{"compound": "Al0.375Ga0.625As/AlAs0.875Sb0.125 on Ge(110)", "method": "ML-HSE06 + SOC", "predicted band gap of Al₀.₃₇₅Ga₀.₆₂₅As [eV]": 1.84}
{"compound": "In₀.₁₈₇₅Ga₀.₈₁₂₅As₀.₅₆₂₅P₀.₄₃₇₅/Al₀.₉₃₇₅Ga₀.₀₆₂₅As₀.₉₃₇₅P₀.₀₆₂₅ heterojunction, strained to ZnSe (001)", "method": "ML-HSE06 + SOC", "predicted band gap of In₀.₁₈₇₅Ga₀.₈₁₂₅As₀.₅₆₂₅P₀.₄₃₇₅ [eV]": 1.53}
{"compound": "InₓGa₁₋ₓSb (x = 0.25)/InₓGa₁₋ₓAs (x = 0.625) heterojunction, strained to InP₀.₆₈₇₅Sb₀.₃₁₂₅ (001)", "method": "ML-HSE06 + SOC", "predicted band gap of In₀.₂₅Ga₀.₇₅Sb [eV]": 0.411}
{"compound": "In₀.₃₁₂₅Ga₀.₆₈₇₅As₀.₂₅Sb₀.₇₅/InₓAl₁₋ₓSb (x = 0.0625) heterojunction, strained to Ge (110)", "method": "ML-HSE06 + SOC", "predicted band gap of In₀.₃₁₂₅Ga₀.₆₈₇₅As₀.₂₅Sb₀.₇₅ [eV]": 0.254}